# Approximate values from a learned model for real and hypothetical materials

[ML-r²SCAN] amorphous Zr₅₀Cu₄₀P₁₀ (remark: a learned potential made the glass): per-atom formation energy = -0.31 eV/atom
[ML-r²SCAN] amorphous Co₆₇La₁₂Fe₉B₁₂ (at.%) (remark: a learned potential made the glass): per-atom formation energy = 0.04 eV/atom
[ML-r2SCAN+rVV10] amorphous Zn64Ga27Sn9 oxide (remark: a learned potential made the glass): per-atom formation energy = -1.71 eV/atom
[ML-r2SCAN+rVV10] amorphous SnO₂–Ga₂O₃–GeO₂–In₂O₃ (43.9 mol% SnO₂, 16.1 mol% Ga₂O₃, 27.1 mol% GeO₂, 12.9 mol% In₂O₃) (remark: a learned potential made the glass): per-atom formation energy = -1.80 eV/atom
[ML-r2SCAN+rVV10] amorphous Ge₄₈Te₂₄Se₂₈ (at.%) (remark: a learned potential made the glass): per-atom formation energy = -0.03 eV/atom
[ML-r2SCAN+rVV10] amorphous Ge₂₃Te₅₉S₁₈ (at.%) (remark: a learned potential made the glass): per-atom formation energy = -0.02 eV/atom
[ML-r2SCAN+rVV10] amorphous Ge₇Sb₁₃Te₈₀ (at.%) (remark: a learned potential made the glass): per-atom formation energy = 0.07 eV/atom
[ML-r2SCAN+rVV10] amorphous Si₀.₅₉Ti₀.₄₁O₁.₇₇N₀.₁₅ (remark: a learned potential made the glass): per-atom formation energy = -2.90 eV/atom
[ML-r2SCAN+rVV10] amorphous Mg22Sb6Si9Ti63 (remark: a learned potential made the glass): per-atom formation energy = -0.13 eV/atom
[ML-r²SCAN] amorphous W₄₈Zn₂₉Ti₂₃ (at.%) (remark: a learned potential made the glass): per-atom formation energy = 0.23 eV/atom
[ML-r2SCAN+rVV10] amorphous Ta₂O₅–TiO₂–Nb₂O₅ (58.3 mol% Ta₂O₅, 33.3 mol% TiO₂, 8.3 mol% Nb₂O₅) (remark: a learned potential made the glass): per-atom formation energy = -3.06 eV/atom
[ML-r2SCAN+rVV10] amorphous Hf₀.₉Y₀.₁O₀.₆₃N₀.₈₈ (remark: a learned potential made the glass): per-atom formation energy = -2.55 eV/atom
[ML-r2SCAN+rVV10] amorphous Mo₆₂N₃₈ (at.%, 3.486 g/cc) (remark: a learned potential made the glass): per-atom formation energy = 0.08 eV/atom
[ML-r²SCAN] amorphous Fe₇₇Ni₁₉P₄ (at.%) (remark: a learned potential made the glass): per-atom formation energy = 0.05 eV/atom
[ML-r2SCAN+rVV10] amorphous SnO₂–MgO–ZnO (73 mol% SnO₂, 15 mol% MgO, 12 mol% ZnO) (remark: a learned potential made the glass): per-atom formation energy = -1.87 eV/atom
[ML-r2SCAN+rVV10] amorphous Hf₀.₆₈Mg₀.₃₂O₁.₄₂N₀.₁₈ (remark: a learned potential made the glass): per-atom formation energy = -3.29 eV/atom